# Neural-network predictions for materials that may not exist

ML-HSE06 gives amorphous Si57Y43 oxide (remark: a learned potential made the glass) a predicted electronic band gap taking tail states into account of 5.75 eV.
ML-HSE06+SOC gives the interface of Sn0.125Ge0.875 with Si0.875Ge0.0625Sn0.0625, pseudomorphic on Si0.25Ge0.75(001) (remark: this method failed a lab check) an E_v(Ge0.875Sn0.125) - E_v(Si0.875Ge0.0625Sn0.0625) of 0.82 eV.
ML-r2SCAN predicts that SLaCoH6Te(110) surface [P2/m] has an E_vac − E_VBM of 4.81 eV.
ML-HSE06 gives a Cr-for-Cu substitution in Cu3PdP4O14 [P-1] (remark: further charges may be stable) a (+1/0) defect level above the top of the valence band of 1.64 eV.